## Ca2MgP2 (space group Cmc21), point defect Pt_Ca
ML-r²SCAN+rVV10 with HSE06 band edges results
remark: further charges may be stable
charge-state transition level (0/-) referenced to the VBM: 1.01 eV

## MgZn2Sb2Te6 (space group C2)
ML-r²SCAN+rVV10 results
E_form: -0.38 eV per atom

## (20-1)-oriented Sr2Bi2O2Se3 surface (space group C2/m)
ML-r²SCAN+rVV10 results
ionization energy: 5.15 eV

## ZrRuP2 (space group C2/m), neutral Ru vacancy, Ru-rich
ML-r²SCAN+rVV10 results
formation enthalpy: 1.73 eV

## amorphous Sb21Ga12Se67
ML-hybrid DFT (HSE06) results
remark: a learned potential made the glass
estimated gap without tail states: 1.63 eV

## TiS2–single-layer WSe2 interface
ML-r²SCAN+rVV10 with HSE06 band edges results
remark: this method failed a lab check
n-type SBH: 1.91 eV

## AuCu3 on InP(001)
ML-r²SCAN with HSE06 band edges results
remark: this method failed a lab check
n-type SBH: 0.41 eV

## Ni(110)–single-layer Sb2Te3 interface
ML-r²SCAN+rVV10 results
unrelaxed W_sep: 2.78 J/m²

## K8Ca3PrTh3CoO16 (space group P-1)
ML-DFT (r2SCAN) results
bulk elastic modulus: 73 GPa

## Re(0001)–single-layer SnSe interface
ML-r²SCAN+rVV10 results
unrelaxed W_sep: 2.65 J/m²

## Sc5MgRu6 (space group Immm)
ML-DFT (r2SCAN) results
bulk elastic modulus: 146 GPa

## NiAl(110) in contact with La-terminated La2SiO5(010)
ML-r²SCAN+rVV10 with HSE06 band edges results
n-type SBH: 2.22 eV

## Al with Sn in solid solution (500 K)
ML-DFT (r2SCAN) results
Gibbs free energy of grain boundary segregation: -0.67 eV

## AgLa5S8 (space group I-4)
ML-r²SCAN+rVV10 results
G-modulus: 32.1 GPa

## MgBe2N2 (space group P-3m1)
ML-DFT (r2SCAN) results
optical dielectric constant calculated with r2SCAN: 4.32

## AgCu3O2 (space group R-3m), point defect N_O
ML-r²SCAN with HSE06 band edges results
remark: further charges may be stable
charge-state transition level (+/0) referenced to the VBM: 0.20 eV

## Cr3V2Ge3 (space group P63/mcm)
ML-DFT (r2SCAN) results
bare plasma frequency ω_pl: 1.70 eV

## K3La3CeSe22S10 (space group Pmn21)
ML-r²SCAN+rVV10 results
G-modulus: 10.2 GPa

## HfNBr (space group P4/nmm), N vacancy, in the growth that favours it most
ML-r²SCAN+rVV10 with HSE06 band edges results
remark: further charges may be stable
formation energy ΔE_f with the Fermi level at the center of the bandgap: -0.04 eV

## CsTl(SO4)2 (space group P-3), (0001) surface
ML-DFT (r2SCAN) results
ionization energy: 6.16 eV

## Mn2Cu3Ni2Pd2Rh3 (space group P3m1)
ML-DFT (r2SCAN) results
estimated bandgap: 0.00 eV

## tetragonal WSi2(101) on a hexagonal Ru(10-10) substrate
ML-r²SCAN+rVV10 results
remark: this method failed a lab check
work of separation: 4.72 J/m²

## largely disordered Zn3Ir on amorphous ZrO2
ML-DFT (r2SCAN) results
remark: a learned potential made the glass
rigid work of separation: 1.54 J/m²

## glassy InGeSe (atomic ratio In:Ge:Se = 11:44:45)
ML-DFT (r2SCAN) results
remark: a learned potential made the glass
dielectric constant κ (static): 24.3